# Values estimated by a neural network for possibly hypothetical materials

F16MoO12Sr8W3 [Cmm2, orthorhombic], temperature: 300 K
functional: ML-r2SCAN
constant-volume volumetric heat capacity ρc_v: 2.35 MJ/(m³ K)

O5PmScSi [P212121, orthorhombic], temperature: 300 K
functional: ML-r2SCAN+U
constant-volume volumetric heat capacity ρc_v: 2.38 MJ/(m³ K)

Gd2O9W2 [P21/c, monoclinic], temperature: 300 K
functional: ML-r2SCAN+U
constant-volume volumetric heat capacity ρc_v: 2.51 MJ/(m³ K)

BiS7Sr4 [P21, monoclinic], temperature: 300 K
functional: ML-r2SCAN
constant-volume volumetric heat capacity ρc_v: 1.49 MJ/(m³ K)

Ca2Li6O6Pb [R-3, rhombohedral], temperature: 300 K
functional: ML-r2SCAN
constant-volume volumetric heat capacity ρc_v: 2.97 MJ/(m³ K)

O16SnTi7 [I23, cubic], temperature: 300 K
functional: ML-r2SCAN
constant-volume volumetric heat capacity ρc_v: 2.81 MJ/(m³ K)

Ba3MgFe2O9 [P-3m1], at 300 K
functional: ML-r2SCAN+U
constant-volume volumetric heat capacity ρc_v: 2.76 MJ/(m³ K)

AgCl4Gd [I41/a, tetragonal], temperature: 300 K
functional: ML-r2SCAN
constant-volume volumetric heat capacity ρc_v: 1.63 MJ/(m³ K)

Ba3GaO6Rh [R-3c, rhombohedral], temperature: 300 K
functional: ML-r2SCAN
constant-volume volumetric heat capacity ρc_v: 2.34 MJ/(m³ K)

MgSe4Zn3 [R3m, rhombohedral], temperature: 300 K
functional: ML-r2SCAN
constant-volume volumetric heat capacity ρc_v: 1.64 MJ/(m³ K)

K2Se3Zr [Cmc21, orthorhombic], temperature: 300 K
functional: ML-r2SCAN
constant-volume volumetric heat capacity ρc_v: 1.20 MJ/(m³ K)

H8O6Si [P63cm, hexagonal], temperature: 300 K
functional: ML-r2SCAN
constant-volume volumetric heat capacity ρc_v: 2.21 MJ/(m³ K)

lithium fluoride [Pm-3m, cubic], temperature: 300 K
functional: ML-r2SCAN+rVV10
constant-volume volumetric heat capacity ρc_v: 3.59 MJ/(m³ K)

La3TiCr2Pd2O13 [P63/mmc], at 300 K
functional: ML-r2SCAN+U
constant-volume volumetric heat capacity ρc_v: 2.61 MJ/(m³ K)

O2RbSb [C2/c, monoclinic], temperature: 300 K
functional: ML-r2SCAN+rVV10
constant-volume volumetric heat capacity ρc_v: 1.71 MJ/(m³ K)

ClCsO3U [P21/m, monoclinic], temperature: 300 K
functional: ML-r2SCAN
constant-volume volumetric heat capacity ρc_v: 1.53 MJ/(m³ K)

SrAgAuGeS4 [C2], at 300 K
functional: ML-r2SCAN+rVV10
constant-volume volumetric heat capacity ρc_v: 1.64 MJ/(m³ K)

Ca2NbWO5F5 [Cmm2], at 300 K
functional: ML-r2SCAN
constant-volume volumetric heat capacity ρc_v: 2.41 MJ/(m³ K)

CaO6Ra5 [P-1, triclinic], temperature: 300 K
functional: ML-r2SCAN
constant-volume volumetric heat capacity ρc_v: 1.83 MJ/(m³ K)

CaCu2GeS3Se [Cm, monoclinic], temperature: 300 K
functional: ML-r2SCAN
constant-volume volumetric heat capacity ρc_v: 1.83 MJ/(m³ K)

Li2HfTeSeS [C2/m], at 300 K
functional: ML-r2SCAN
constant-volume volumetric heat capacity ρc_v: 1.77 MJ/(m³ K)

MnO3Zn [R-3, rhombohedral], temperature: 300 K
functional: ML-r2SCAN
constant-volume volumetric heat capacity ρc_v: 3.14 MJ/(m³ K)

Al2BaP2 [P21/m, monoclinic], temperature: 300 K
functional: ML-r2SCAN+rVV10
constant-volume volumetric heat capacity ρc_v: 1.52 MJ/(m³ K)

C11H14O3 [P21212, orthorhombic], temperature: 300 K
functional: ML-r2SCAN
constant-volume volumetric heat capacity ρc_v: 1.85 MJ/(m³ K)

F16GeZn7 [C2, monoclinic], temperature: 300 K
functional: ML-r2SCAN
constant-volume volumetric heat capacity ρc_v: 2.87 MJ/(m³ K)

Ca2F6Mg [P42/mnm, tetragonal], temperature: 300 K
functional: ML-r2SCAN
constant-volume volumetric heat capacity ρc_v: 2.53 MJ/(m³ K)

AlGe2LuNd2O12Sr2 [P-1, triclinic], temperature: 300 K
functional: ML-r2SCAN
constant-volume volumetric heat capacity ρc_v: 2.53 MJ/(m³ K)

F2MgMnN2O8V [P-1, triclinic], temperature: 300 K
functional: ML-r2SCAN+U
constant-volume volumetric heat capacity ρc_v: 2.34 MJ/(m³ K)

BrHfN7O36Ti7 [P-1, triclinic], temperature: 300 K
functional: ML-r2SCAN+U
constant-volume volumetric heat capacity ρc_v: 2.09 MJ/(m³ K)

Br4GdLi [I41/a, tetragonal], temperature: 300 K
functional: ML-r2SCAN
constant-volume volumetric heat capacity ρc_v: 1.41 MJ/(m³ K)

AsSbSr2Zn [P21/m, monoclinic], temperature: 300 K
functional: ML-r2SCAN+rVV10
constant-volume volumetric heat capacity ρc_v: 1.29 MJ/(m³ K)

Ga2O7Pt2 [Fd-3m, cubic], temperature: 300 K
functional: ML-r2SCAN
constant-volume volumetric heat capacity ρc_v: 2.91 MJ/(m³ K)